Estimates, from a fitted model

For each compound: ML-estimated highest optical mode frequency [cm⁻¹]; ML-estimated thermal conductivity k [W/(cm K)]
Ba2Dy3Fe3S11: 380, 0.0121
CuS4O10: 1200, 0.0305
Bi2CaO6: 590, 0.054
Te0.99Zr0.01SiO4: 1000, 0.0307
PdCl (#216): 290, 0.094
Ru2InAlV2C2: 700, 0.137
AgCuGa2Se4: 260, 0.0155
Si0.4Sn0.6: 370, 0.162
CsTl0.846K0.054Br3: 170, 0.00319
WAs0.1P1.9: 510, 0.141
AlRbBr4: 390, 0.00495
FeNdSbO: 430, 0.0320
SrC2Al2: 600, 0.159
Nd2Co3In2MnO12: 670, 0.0279
Mn2SmSb2: 210, 0.0306
Zn2S3O8: 1100, 0.0191
SrH2O2: 3900, 0.081
FeYAsO: 490, 0.0398
Pd2CuK6F12: 540, 0.0154
ZnSr(MoS4)2: 510, 0.0160
Bi1.3As0.7O3: 760, 0.0116
Al3B2H15: 2600, 0.067
Gd0.98Eu0.02H3O3: 3500, 0.0308
Mg2AsHO5: 2300, 0.0456